Compound  Space group  System  Method  Remark  Result
monoclinic Li₄Co₅Ge₃O₁₆  P2  -  ML-r2SCAN+U  -  formation energy per atom -1.68 eV/atom
La2SbP  Cmcm  (101) surface  ML-DFT (r2SCAN)  -  vacuum work function 3.44 eV
Cu3Au(111) on ZnTiO3(0001) (ilmenite structure)  -  -  ML-r2SCAN+rVV10 with HSE06 band edges  -  n-SBH 2.17 eV
monoclinic Bi₁₆Ce₇TiO₄₀  Cm  -  ML-r2SCANh  -  formation energy per atom -2.16 eV/atom
orthorhombic Ba₃Mg₂TaGa₄Rh₂  P2₁2₁2₁  -  ML-DFT (r2SCAN)  -  modulus of rigidity (G) 23.3 GPa
a-Hf₀.₅₇Zr₀.₃₃Al₀.₀₈Nb₀.₀₂O₁.₀₄₇N₀.₆₁₅  -  -  ML-r2SCAN+rVV10  a learned potential made the glass  ΔE_form -2.88 eV/atom
a-(CaO)₀.₇₃₄(Al₂O₃)₀.₂₆₆  -  -  ML-r2SCAN+rVV10  a learned potential made the glass  E 86 GPa
tetragonal CoTa₆Be  P4/mmm  -  ML-DFT (r2SCAN)  -  modulus of rigidity (G) 70 GPa
interface between Pr₀.₉Nd₀.₁O₀.₉₁N₀.₃₉ and GaN  -  -  ML-r2SCAN with hybrid band edges  a learned potential made the glass; this method failed a lab check; 4f levels left out  conduction band offset (insulator minus the semiconductor) 0.44 eV
tetragonal Si₄Sn₃Ge₁₆Sb₂  I4̄2d  -  ML-DFT (r2SCAN)  without LO-TO splitting  highest Γ-point phonon frequency 392 1/cm
monoclinic Na₆SrCaBi₂O₁₀  C2  -  ML-hybrid DFT (HSE06)  -  predicted electronic band gap 2.90 eV
tetragonal Ti₃Mn₆Cr₂C₅  P4₂/mmc  -  ML-r2SCAN+rVV10  -  formation energy per atom -0.29 eV/atom
tetragonal Ti₄O₅N  P4̄2m  -  ML-DFT (r2SCAN)  -  K0 220 GPa
monoclinic Mg₁₂In₂Ag₆Au₇  C2/m  -  ML-DFT (r2SCAN)  -  predicted electronic band gap 0.00 eV
amorphous Al68S26Pr6 oxynitride with 37% N  -  -  an ML model of a learned potential  -  mass density (ρ) 3.43 g/cc
triclinic Fe₉Al₇O₂₄  P1  -  ML-r2SCAN+U  -  modulus of rigidity (G) 94 GPa